Approximate values from a learned model for possibly hypothetical materials

[ML-r2SCAN+rVV10 with HSE06 band edges] SrZn2P2(10-11) (P-3m1) contacted by TaAs2(100) (C2/m) (remark: this method failed a lab check): n-type Schottky barrier height = 0.90 eV
[ML-r2SCAN+rVV10 with HSE06 band edges] Cmcm CaAg(010) on P21/c SrNb2O6(010) (remark: this method failed a lab check): n-type Schottky barrier height = 0.24 eV